{"compound": "In0.1875Ga0.8125As0.625Sb0.375/Zn0.1875Cd0.25Mg0.5625S0.4375Se0.1875Te0.375 on InP(110)", "method": "ML-HSE06+SOC", "remark": "this method failed a lab check", "VBO (In₀.₁₈₇₅Ga₀.₈₁₂₅As₀.₆₂₅Sb₀.₃₇₅ relative to Zn₀.₁₈₇₅Cd₀.₂₅Mg₀.₅₆₂₅S₀.₄₃₇₅Se₀.₁₈₇₅Te₀.₃₇₅) [eV]": 1.2}